Q: What does ML-r²SCAN give for RaNaY3Co2B2O12 in P21/c?
A: The electron band mass is 6 m_0.

Task: estimate the ML-r²SCAN result for BaSrGe2F12 in P1.
Answer: electron band mass 0.7 m_0